Estimated by a model fitted to DFT

Formula	Method	Work of separation [J/m²]
face-centered cubic Pt(111) on a monoclinic Nb2Se(100) substrate	ML-estimated r²SCAN+rVV10	3.3
hexagonal TiSe(10-10) on a body-centered cubic Na(110) substrate	ML-estimated r²SCAN+rVV10	0.8